CdSe/CdSe0.625Te0.375 on InAs0.9375P0.0625(001); ML-HSE06 + spin-orbit coupling (remark: this method failed a lab check); hole barrier from the first layer into the second -0.5 eV
ZnS₀.₆₂₅Se₀.₁₂₅Te₀.₂₅/Ga₀.₆₂₅Al₀.₃₇₅As on a (001) GaAs substrate; ML-HSE06 + spin-orbit coupling (remark: this method failed a lab check); hole barrier from the first layer into the second -0.5 eV
Ga₀.₃₇₅Al₀.₆₂₅N/In₀.₀₆₂₅Al₀.₃₁₂₅Ga₀.₆₂₅N on a (0001) Al₀.₁₈₇₅Ga₀.₈₁₂₅N substrate; ML-HSE06 + spin-orbit coupling (remark: this method failed a lab check); hole barrier from the first layer into the second -0.3 eV
Al₀.₃₇₅Ga₀.₆₂₅As₀.₀₆₂₅Sb₀.₉₃₇₅/In₀.₆₂₅Ga₀.₃₇₅P₀.₅Sb₀.₅ on a (001) GaSb substrate; ML-HSE06 + spin-orbit coupling (remark: this method failed a lab check); hole barrier from the first layer into the second 0.2 eV
GaSb/Ga₀.₄₃₇₅In₀.₅₆₂₅As on a (001) GaAs₀.₃₇₅Sb₀.₆₂₅ substrate; ML-HSE06 + spin-orbit coupling (remark: this method failed a lab check); hole barrier from the first layer into the second 0.7 eV
GaSb/In₀.₄₃₇₅Ga₀.₅₆₂₅As₀.₅Sb₀.₅ on a (001) InP substrate; ML-HSE06 + spin-orbit coupling (remark: this method failed a lab check); hole barrier from the first layer into the second 0.3 eV
Ga₀.₅₆₂₅In₀.₄₃₇₅As/GaSb₀.₁₈₇₅As₀.₈₁₂₅ on a (001) InP substrate; ML-HSE06 + spin-orbit coupling (remark: this method failed a lab check); hole barrier from the first layer into the second -0.3 eV
Hg₀.₀₆₂₅Cd₀.₉₃₇₅S₀.₇₅Te₀.₂₅/Al₀.₈₁₂₅In₀.₁₈₇₅Sb on a (001) GaAs₀.₅Sb₀.₅ substrate; ML-HSE06 + spin-orbit coupling (remark: this method failed a lab check); hole barrier from the first layer into the second -1.3 eV
GaAs/Al0.4375Ga0.5625As on Ge(110); ML-HSE06 + spin-orbit coupling (remark: this method failed a lab check); hole barrier from the first layer into the second 0.3 eV
In0.1875Ga0.8125As/In0.125Ga0.875As0.3125P0.6875 on GaAs(001); ML-HSE06 + spin-orbit coupling (remark: this method failed a lab check); hole barrier from the first layer into the second 0.3 eV
Ga₀.₄₃₇₅In₀.₅₆₂₅P/AlP on a (001) In₀.₅Al₀.₅As substrate; ML-HSE06 + spin-orbit coupling (remark: this method failed a lab check); hole barrier from the first layer into the second 0.3 eV
MgSe/Cd₀.₃₇₅Mg₀.₆₂₅S₀.₈₇₅Se₀.₁₂₅ on a (001) InP substrate; ML-HSE06 + spin-orbit coupling (remark: this method failed a lab check); hole barrier from the first layer into the second 0.1 eV
InAs/In0.375Al0.625Sb on InP(001); ML-HSE06 + spin-orbit coupling (remark: this method failed a lab check); hole barrier from the first layer into the second -0.6 eV
Ga₀.₂₅In₀.₇₅As/InP₀.₈₇₅As₀.₁₂₅ on a (001) In₀.₇₅Al₀.₂₅As substrate; ML-HSE06 + spin-orbit coupling (remark: this method failed a lab check); hole barrier from the first layer into the second 0.3 eV
Ga₀.₀₆₂₅Al₀.₉₃₇₅P/Ga₀.₇₅Al₀.₂₅P on a (001) GaP₀.₆₂₅Sb₀.₃₇₅ substrate; ML-HSE06 + spin-orbit coupling (remark: this method failed a lab check); hole barrier from the first layer into the second -0.4 eV
AlP₀.₆₂₅As₀.₃₇₅/Al₀.₇₅Ga₀.₂₅As₀.₈₇₅P₀.₁₂₅ on a (110) AlP substrate; ML-HSE06 + spin-orbit coupling (remark: this method failed a lab check); hole barrier from the first layer into the second -0.5 eV